# Output of a DFT surrogate for known or invented materials (not first-principles results)

Formula & Space group & Case & Method & Result \\
\hline
gadolinium molybdenum oxide Gd₂Mo₄O₁₅ & P1̄, triclinic & - & ML-DFT-r2SCAN & mean phonon frequency 377 cm-1 \\
Ni6PdSi2 & C2/m & - & ML-DFT-r2SCAN & absorption of a small sphere in water (400 to 700 nm) 19.4 μm²/μm³ \\
Rb4HCl2F & P2/m & - & ML-r2SCAN + SOC & r2SCAN gap with the coupling 4.19 eV \\
ScIn(BO₃)₂ & R3̄, rhombohedral & T = 300 K & ML-DFT-r2SCAN & median free path (heat carriers) 54 nm \\